Estimated by a model fitted to DFT

β-Si3N4, Fe on the Si sublattice next to the Sn-on-Si substitution; estimated HSE06; fixed-charge binding energy (q = +1) 0.12 eV
monoclinic ZrO2, nearest-neighbour pair of the Zr interstitial and interstitial Mn; surrogate HSE06; binding energy of the pair in charge state +4 0.17 eV
alpha-Ge, Te at a site normally held by Ge immediately neighbouring Mo substituting for Ge; ML-estimated HSE06; binding energy of the pair in charge state +2 0.71 eV
4H-SiC, In_C substitution beside a Co_C substitution; ML-estimated HSE06; binding energy (Fermi level at the valence band's top) -0.09 eV
diamond, interstitial Be atom next to an extra Cr atom between lattice sites; ML-predicted HSE06; energy released by the reaction Be_i(0) + Cr_i(+1) → Be_i–Cr_i(+1) 1.94 eV
HfZrO4 (space group Pc), Sc_Hf substitutional defect paired with substitutional Na on the Zr site at nearest-neighbour distance, an ordered alloy; ML-HSE06; equilibrium binding energy at mid-gap -0.39 eV
zinc-blende ZnS, nearest-neighbour configuration of interstitial K and Be on the Zn sublattice; ML-predicted HSE06; binding energy with pair and constituents neutral 0.26 eV
diamond cubic Si, Pd in place of one Si atom next to an extra, interstitial Co atom; ML-HSE06; pair binding energy (Pd_Si(-1) + Co_i(0) → Pd_Si–Co_i(-1)) 1.17 eV
beta-Ga2O3, F atom at an interstitial site beside a Hf atom occupying a Ga site; ML-estimated HSE06; binding energy (positive if they attract) (Hf_Ga(+1) + F_i(0) → Hf_Ga–F_i(+1)) 0.42 eV
HfO2 (space group Pca21), magnesium substituting for hafnium paired with an oxygen interstitial; ML-predicted HSE06; neutral complex dissociation energy 1.59 eV
wurtzite GaN, substitutional La on the Ga site paired with Cl substituting for N at nearest-neighbour distance; ML-predicted HSE06; binding energy for Cl_N(+2) + La_Ga(0) → Cl_N–La_Ga(+2) 0.24 eV
2H-WSe2, Te_Se-Li_i pair; ML-HSE06; fixed-charge binding energy (q = +1) -0.05 eV